Estimates from a network trained on simulations for materials that may not exist:

triclinic C15H8FNO2 (P-1, no. 2) was studied in ML-r²SCAN+rVV10, where its m_e* equals 6.2 mₑ. trigonal KPbCrCl6 (P312, no. 149) was studied in ML-r²SCAN+U+rVV10, where its m_e* equals 15.4 mₑ. triclinic C22H18N4O2 (P-1, no. 2) was studied in ML-r2SCAN meta-GGA, where its m_e* equals 5.3 mₑ. Within ML-r2SCAN meta-GGA, monoclinic Y2UAs4IO16 (C2/c, no. 15) is found to have a m_e* of 24.5 mₑ. monoclinic Cs3MgTi2Fe2F18 (P2/c, no. 13) was studied in ML-r²SCAN+U, where its m_e* equals 36 mₑ. Within ML-r2SCAN meta-GGA, CaSb3F15 (P212121) is found to have a m_e* of 2.11 mₑ. Within ML-r²SCAN+rVV10, monoclinic C10H8Er2N4O14S (C2/c, no. 15) is found to have a m_e* of 8.6 mₑ. triclinic K2SnCl4F2 (P1, no. 1) was studied in ML-r²SCAN+rVV10, where its m_e* equals 0.77 mₑ.